Learned estimates of DFT results for real and hypothetical materials (not first-principles results).

With ML-r2SCAN, we obtain for Zr₂N (Pmmn) a cohesive energy per atom of 6.7 eV per atom. With ML-r²SCAN+rVV10, we obtain for Rb₆CBr₃ (R3̄c) a cohesive energy per atom of 2.7 eV per atom. With ML-r²SCAN+rVV10, we obtain for TiInSe₂ (P3̄m1) a cohesive energy per atom of 4.2 eV per atom. Calculations on V₇TeIr₂C₈ (Cm) with ML-r2SCAN yield a cohesive energy per atom of 6.5 eV per atom. Calculations on La2HfFe3Sb3O17 (P-1) with ML-r2SCAN yield a cohesive energy per atom of 5.6 eV per atom. With ML-r²SCAN+rVV10, we obtain for Li₁₄H₁₈F₂N₆O₆ (P1̄) a cohesive energy per atom of 3.7 eV per atom. Calculations on PtCuCo₂ (F4̄3m) with ML-r2SCAN yield a cohesive energy per atom of 4.8 eV per atom. Calculations on Au₃₀AgCu₇Zn₂₇La₁₄ (Amm2) with ML-r2SCAN yield a cohesive energy per atom of 3.4 eV per atom. Calculations on CuRu2O6 (Pnnm) with ML-r2SCAN yield a cohesive energy per atom of 4.7 eV per atom. Calculations on AlNi₉Sc₂ (P4/mmm) with ML-r2SCAN yield a cohesive energy per atom of 4.8 eV per atom. Calculations on NbTe2IO12 (P-1) with ML-r²SCAN+rVV10 yield a cohesive energy per atom of 4.2 eV per atom. Calculations on PtPd₃La₂As₄ (P4̄m2) with ML-r2SCAN yield a cohesive energy per atom of 4.7 eV per atom. Calculations on Ir₂ScMgYCa (P4̄) with ML-r2SCAN yield a cohesive energy per atom of 5.0 eV per atom. With ML-r2SCAN, we obtain for GaBa₄Si₃ (Pmm2) a cohesive energy per atom of 3.6 eV per atom. With ML-r2SCAN, we obtain for La₄HS₃ (I4/mmm) a cohesive energy per atom of 5.4 eV per atom. With ML-r2SCAN, we obtain for Hf₈Mo₈ZnSn₇S₃₂ (Fmm2) a cohesive energy per atom of 5.0 eV per atom. With ML-r2SCAN, we obtain for Sr₉O₂F₁₄ (P3̄) a cohesive energy per atom of 5.3 eV per atom. Calculations on Se₂FeVO₆ (R3) with ML-r2SCAN yield a cohesive energy per atom of 4.5 eV per atom. With ML-r2SCAN, we obtain for Au₄PdLa (F4̄3m) a cohesive energy per atom of 4.2 eV per atom. Calculations on Hg₃Rb₂SiAs₄ (Pm) with ML-r²SCAN+rVV10 yield a cohesive energy per atom of 2.3 eV per atom. Calculations on Bi₂CuCr₄Se₄S (P2₁/m) with ML-r2SCAN yield a cohesive energy per atom of 3.5 eV per atom. Calculations on CuHfSi (P6₃/mmc) with ML-r2SCAN yield a cohesive energy per atom of 5.6 eV per atom. With ML-r2SCAN, we obtain for LiYMgMoN4 (I-4) a cohesive energy per atom of 5.1 eV per atom. With ML-r²SCAN+rVV10, we obtain for BiSb₃Se₃O₃ (Cm) a cohesive energy per atom of 3.6 eV per atom. Calculations on Zn₅Pt (P6̄2m) with ML-r2SCAN yield a cohesive energy per atom of 2.4 eV per atom. With ML-r2SCAN, we obtain for Ga₂InSi₂ (P4/mbm) a cohesive energy per atom of 3.2 eV per atom. Calculations on SiSe (P4̄n2) with ML-r²SCAN+rVV10 yield a cohesive energy per atom of 4.0 eV per atom. With ML-r²SCAN+rVV10, we obtain for FeTi₆Mg₂ (I4/mmm) a cohesive energy per atom of 4.2 eV per atom. With ML-r2SCAN, we obtain for Au₁₃Fe₂ (P1̄) a cohesive energy per atom of 3.5 eV per atom. With ML-r2SCAN, we obtain for Cs₂YbZnC₆N₆ (Fm3̄m) a cohesive energy per atom of 5.4 eV per atom. With ML-r²SCAN+rVV10, we obtain for GeSbAsSe₅ (Pnma) a cohesive energy per atom of 3.1 eV per atom. With ML-r²SCAN+rVV10, we obtain for Ge₈H₇ZrO₃ (Pc) a cohesive energy per atom of 3.9 eV per atom.